Estimated by a model fitted to DFT

formula, functional, remark, result
film of Sr(111) on YSi(111) (CrB type), surrogate r2SCAN+rVV10, "this method has passed no lab check, and failed one on pairs that react", ideal work of separation (W_sep) 1.16 J m⁻²
LaVO₄(001) (P2₁/c) with a TaC(100) (Fm3̄m) overlayer, surrogate r2SCAN+rVV10, this method failed a lab check: work of separation, separation work 1.48 J m⁻²